Approximate values from a learned model for possibly hypothetical materials:

crystalline MoAlN2 on top of HfSiO4, interfacial oxygen 7 nm⁻²
functional: ML-r2SCAN
remark: a learned potential made the glass
work of separation W_sep without relaxation: 2.66 J/m2

orthorhombic Cd2AlAsS2 (Imm2)
functional: ML-r²SCAN and r²SCAN+rVV10
static εr: 9.6

(2-12) triclinic Mg8Be3GaSe12 surface (P1)
functional: ML-r2SCAN
surface energy σ: 0.51 J/m2

La2ZnPtO6 (P21/c), Al on Zn's site
functional: ML-HSE06
remark: further charges may be stable
acceptor ionization energy (-1/0): 2.60 eV

(110) monoclinic Zn8In7GaF40 surface (C2/c), from the bulk band edges
functional: ML-HSE06
valence band maximum below the vacuum level: 10.57 eV

hexagonal BaPtS (P-6m2), Pt/S site exchange, charge: 0
functional: ML-r²SCAN+rVV10
energy required to interchange two atoms on nearby lattice sites: 2.20 eV

glassy As0.29S0.29Te0.22Ga0.11Ge0.09
functional: ML-r²SCAN+D3
remark: a learned potential made the glass
formation energy: -0.15 eV/atom

orthorhombic La2GeAs (Amm2)
functional: ML-r2SCAN
modulus of rigidity: 39.5 GPa

C2/m Ni3Sn4(100) on Aea2 Si2CN4(100)
functional: ML-r²SCAN+rVV10 with HSE06 band edges
remark: this method failed a lab check
Schottky barrier to the conduction band: 3.42 eV

Al0.8125Ga0.1875P/In0.75Ga0.25As0.3125P0.6875 heterostructure, pseudomorphic on GaAs(110)
functional: ML-HSE06 + spin-orbit coupling
remark: this method failed a lab check
CBO (In0.75Ga0.25As0.3125P0.6875 − Al0.8125Ga0.1875P): -0.08 eV

BaY5Sn2Pd3 (P-6)
functional: ML-r2SCAN
B0: 61 GPa

triclinic Ca7Ti4Sn3O18 (P1)
functional: ML-r2SCAN
formation energy from the elements: -2.96 eV/atom

Pt(001) in contact with MgCO3(10−14)
functional: ML-r²SCAN+rVV10 with HSE06 band edges
Schottky barrier to the conduction band: 3.58 eV

AlN(000-1) contacted by OsB2
functional: ML-r²SCAN with HSE06 band edges
remark: this method failed a lab check
Schottky barrier to the conduction band: 1.84 eV

In(101) in contact with corundum-structured Ga2O3(01−12)
functional: ML-r²SCAN+rVV10
remark: this method failed a lab check
interface separation energy: 0.94 J/m2

(0001) trigonal BiTiNbO6 surface (P-31c), from the bulk band edges
functional: ML-r2SCAN
valence band maximum below the vacuum level: 4.96 eV

monolayer PtSe2/Ti(0001)
functional: ML-r²SCAN+rVV10
ideal work of separation (unrelaxed): 3.93 J/m2

trigonal KAl3SnBiSb3 (P3m1), temperature: 300
functional: ML-r2SCAN
isotope-pure κph at room temperature, averaged over directions (BTE, r2SCAN): 5.0 W/m·K

(100) monoclinic AgTiSe2 surface (P2/m)
functional: ML-RPBE
adsorption energy of atomic hydrogen at the GGA-RPBE level: 0.70 eV

tetragonal HfNi4Zr6 (I-42m)
functional: ML-r2SCAN
plasma energy: 1.99 eV

monoclinic Pr2AlGe (P21/m)
functional: ML-r2SCAN
formation energy from the elements: -0.74 eV/atom

(11-24) hexagonal TiPtAl surface (P63/mmc)
functional: ML-PBEsol
workfunction: 4.34 eV

monoclinic LaY7O12 (C2/c), substitutional Zr on the Y site
functional: ML-r²SCAN with HSE06 band edges
remark: further charges may be stable
acceptor ionization energy (-1/0): 5.25 eV

tetragonal ThNi2Ge2 (I4/mmm)
functional: ML-r2SCAN
plasma energy: 4.71 eV

monoclinic C18H19BrO2 (P21)
functional: ML-r²SCAN+rVV10
remark: without LO-TO splitting
highest optical phonon frequency at Γ: 3149 cm⁻¹

orthorhombic Mg10Ta2Nb3O18 (Pbam)
functional: ML-r2SCAN
effective hole mass: 4.8 m_e

In0.25Ga0.75Sb/In0.3125Ga0.6875As0.25Sb0.75 heterostructure, pseudomorphic on CdTe(001)
functional: ML-HSE06 + spin-orbit coupling
remark: this method failed a lab check
VBO (In0.25Ga0.75Sb − In0.3125Ga0.6875As0.25Sb0.75): 0.01 eV

orthorhombic SbAs (antimony arsenide) (Pnma)
functional: ML-r2SCAN
estimated band gap: 0.00 eV

W(110) in contact with SrMoO4(112)
functional: ML-r²SCAN+rVV10 with HSE06 band edges
Schottky barrier to the conduction band: 0.84 eV

monoclinic Li2PoSnSe4 (P2/m)
functional: ML-r²SCAN+rVV10
formation energy from the elements: -0.71 eV/atom

FrLiCO3 (P21/c)
functional: ML-r2SCAN
conduction-band effective mass: 0.55 m_e

SnS2(0001)/Ba3V2O8(0001) interface
functional: ML-r²SCAN+rVV10 with HSE06 band edges
VBO (SnS2 − Ba3V2O8): -1.19 eV